Estimates for ideal, clean interfaces

Pnma Cr3C(010) on R-3c Ga2O3(10-11) by surrogate r2SCAN+rVV10 (remark: this method failed a lab check: work of separation) → ideal work of separation (W_sep) 3.8 J m-2
Y2Ge2O7(100) (P43212) on a SrZnO2(101) (Pnma) substrate by surrogate r2SCAN+rVV10 → ideal work of separation (W_sep) 1.3 J m-2
HfB2(10-11) (P6/mmm) on a Zr2Ni(110) (I4/mcm) substrate by surrogate r2SCAN+rVV10 → ideal work of separation (W_sep) 4.1 J m-2
Ba2PbO4(110) (I4/mmm) on a CsBr(110) (Pm-3m) substrate by surrogate r2SCAN+rVV10 → ideal work of separation (W_sep) 0.4 J m-2